# Learned estimates of DFT results for real and hypothetical materials

Te impurity in Al at T = 800 K; ML-r2SCAN meta-GGA; free energy change per solute atom on segregation from the bulk to grain boundaries -1.07 eV